# Surrogate-model predictions (not first-principles results)

[ML-r2SCAN] tetragonal calcium lead telluride (CaPbTe2) in P4/mmm: compression modulus = 40.4 GPa
[ML-r2SCAN] Ti6As2O in C2/m: compression modulus = 161 GPa
[ML-r2SCAN] tetragonal Co2ZnGeS4 in I-42m: compression modulus = 76 GPa
[ML-r2SCAN+U] tetragonal copper beryllium oxide (CuBe4O5) in P42/m: compression modulus = 209 GPa